Estimated by a model fitted to DFT

According to ML-HSE06, a zinc atom occupying a silicon site paired with interstitial fluorine in α-quartz SiO2 has a binding energy for Zn_Si(-1) + F_i(-1) → Zn_Si–F_i(-2) of 0.13 eV. At the ML-estimated r2SCAN level, interstitially diffusing Ge in charge state +2 in ZrSiO4 (zircon-type) shows an activation energy for migration of 0.57 eV. According to surrogate HSE06, S_Te + V_Te complex in the -2 charge state in CdTe (zinc-blende) has a migration enthalpy of 1.93 eV. At the ML-HSE06 level, an In_Ti substitution beside F at an O site in rutile TiO2 (remark: shallow levels aren't counted) shows a transition level above valence band (0/-1) of 3.08 eV. At the ML-predicted HSE06 level, interstitial vanadium diffusion in gallium phosphide (GaP) (q=0) shows a migration barrier of 1.18 eV. At the ML-estimated HSE06 level, the Sn-on-C substitution adjacent to Ru on the C sublattice in cubic diamond (C) (remark: shallow levels aren't counted) shows a +1/0 level, VBM-referenced of 2.87 eV. According to ML-HSE06, La substituting for Zr beside In on the Zr site in monoclinic ZrO2 has a binding energy (positive if they attract) (In_Zr(+1) + La_Zr(0) → In_Zr–La_Zr(+1)) of 1.27 eV. According to ML-estimated HSE06, Zr on the Ge site beside B on the Ge site in quartz-type GeO2 (remark: shallow levels aren't counted) has a transition level for 0/-1 relative to the VBM of 1.83 eV. According to estimated r2SCAN, the Fe_C-V_C pair [+3] in 3C-SiC has an activation energy for migration of 6.16 eV. According to surrogate HSE06, the Ga_Hf-K_i complex in HfZrO4 (space group Pc) (an ordered alloy) has a charge-conserving binding energy for Ga_Hf(0) + K_i(+1) → Ga_Hf–K_i(+1) of 0.52 eV. According to ML-HSE06, Sn replacing a Si atom beside Pd substituting for Si in diamond cubic Si (space group Fd-3m) has an association energy for Pd_Si(+2) + Sn_Si(0) → Pd_Si–Sn_Si(+2) of 0.24 eV. At the ML-estimated HSE06 level, a complex of Cd replacing an Y atom and the Y vacancy in bixbyite Y2O3 (remark: shallow levels aren't counted) shows a transition level above valence band (-2/-3) of 2.19 eV. According to ML-estimated HSE06, Zn on the Al sublattice paired with Li at a site normally held by Al at nearest-neighbour distance in alpha-Al2O3 (space group R-3c) (remark: shallow levels aren't counted) has a (-1/-2) level measured from the valence band maximum of 1.65 eV. At the estimated HSE06 level, the B_In-V_Zn complex in InGaZnO4 (space group P2/m) (an ordered alloy) shows a binding energy (positive if they attract) (Fermi level at the conduction band's bottom) of 0.31 eV. At the estimated r2SCAN level, diffusing Ca interstitials with charge +2 in AlAs (space group F-43m) (zinc-blende) shows a migration barrier of 1.56 eV. According to ML-estimated HSE06, a single Ga atom replacing Ce with the C_O substitutional defect as its nearest neighbour in fluorite CeO2 (remark: shallow levels aren't counted) has a transition level above valence band (-2/-3) of 3.04 eV. At the ML-HSE06 level, the first-neighbour pair formed by Li at a site normally held by Hf and the Li-on-Hf substitution in monoclinic HfO2 shows a complex binding energy, Li_Hf(-3) + Li_Hf(-3) → Li_Hf–Li_Hf(-6) of -1.58 eV. According to ML-predicted r2SCAN, Cr_int carrying total charge +1 in wurtzite ZnO has a long-range migration barrier of 0.67 eV. At the ML-HSE06 level, Cl migration by the vacancy mechanism in La2O3 (space group P-3m1) (hexagonal, on O's site, paired with a vacancy of O, charge +3) shows a kinetic barrier to long-range diffusion of 1.31 eV. At the ML-estimated HSE06 level, the Na_Mg-Se_O pair in MgO (space group Fm-3m) (remark: shallow levels aren't counted) shows a transition level above valence band (0/-1) of 1.83 eV. At the estimated HSE06 level, a nearest-neighbor pair of Ti replacing a Si atom and N on the Si site in β-Si3N4 (remark: shallow levels aren't counted) shows an energy of the -1/-2 transition above the valence band top of 3.69 eV. According to estimated HSE06, a nearest-neighbor pair of interstitial Be and Mg in place of one Al atom in wurtzite AlN (remark: shallow levels aren't counted) has a transition level above valence band (+1/-1) of 4.51 eV. According to estimated HSE06, F at a site normally held by O paired with Na occupying one In site at nearest-neighbour distance in bixbyite In2O3 (space group Ia-3) has a binding energy of the complex formed via F_O(+1) + Na_In(-1) → F_O–Na_In(0) of 1.09 eV. At the ML-predicted HSE06 level, the nearest-neighbour pair of Al substituting for In and interstitial O in ZB InP shows a binding energy with pair and constituents neutral of 0.4 eV.